formula	space group	method	K0 [GPa]
Ca3SnIn3Si2	C2	ML-r2SCAN meta-GGA	49.6
LaMoC2	Amm2, orthorhombic	ML-r2SCAN meta-GGA	157
ZrVGa4NiW2	P4/mbm, tetragonal	ML-r2SCAN meta-GGA	178
Nb4Ge3	Pbam	ML-r2SCAN meta-GGA	177
Y4PdSn12	Im-3m, cubic	ML-r2SCAN meta-GGA	66
Np2Ag2Os2N2O	P4/mbm, tetragonal	ML-r2SCAN meta-GGA	175
La3AuSiS7	P63, hexagonal	ML-r2SCAN meta-GGA	67
La3Sb	Pm-3m, cubic	ML-r2SCAN meta-GGA	46.0
Ga8As	Cmcm	ML-r2SCAN meta-GGA	57
ZrTi2Co5Ir2	Pmm2, orthorhombic	ML-r2SCAN meta-GGA	193
Ba2(Se2O5)(SeO3)	P-1, triclinic	ML-r2SCAN meta-GGA	29.9
Pd5Te3	Pmmn	ML-r2SCAN meta-GGA	103
BaMgAu6Se9O2	Pnma	ML-r2SCAN meta-GGA	34.5
LiBiO3	Pm-3m, cubic	ML-GGA-PBEsol	121
MgZrIn	P-3m1	ML-r2SCAN meta-GGA	73
S32As31O	P-43m, cubic	ML-r2SCAN+rVV10	21.1
Ba2Sr6PaNb3Ga4O24	C2/c	ML-r2SCAN+rVV10	160
LiNb2F12	R-3, rhombohedral	ML-r2SCAN+U+rVV10	17.4
La2B3Cl	P-6m2	ML-r2SCAN meta-GGA	85
NaAsSeTe	Pm, monoclinic	ML-r2SCAN+rVV10	26.8
LiCu2O3	Pn-3, cubic	ML-r2SCAN meta-GGA	143
FePd3Si4	P-62m, hexagonal	ML-r2SCAN meta-GGA	165
BaMg2Zn2Se5	P-4m2, tetragonal	ML-r2SCAN+rVV10	51.3
Sc3Ga5Bi2O15	P1	ML-r2SCAN+rVV10	139
Sr4NiPd2C5	C2/m, monoclinic	ML-r2SCAN meta-GGA	68
YThCdGa	Pm	ML-r2SCAN meta-GGA	68
ScTa4SiBi2S9	Cm, monoclinic	ML-r2SCAN+rVV10	61
AlOBr	Pca21, orthorhombic	ML-r2SCAN+rVV10	26.5
La2BeO4	Pna21, orthorhombic	ML-GGA-PBEsol	126
EuCuH3	Pm-3m, cubic	ML-r2SCAN meta-GGA	80
SmMg2Ni2Pd2	Fddd	ML-r2SCAN meta-GGA	99
Y2Pd4IrAl3	P-4m2, tetragonal	ML-r2SCAN meta-GGA	131